Properties predicted by machine learning for real and hypothetical materials (not simulated directly):

ML-r2SCAN run on YIn/a-HfSiO4 interface (remark: a learned potential made the glass; this method failed a lab check) finished: effective work function = 3.73 eV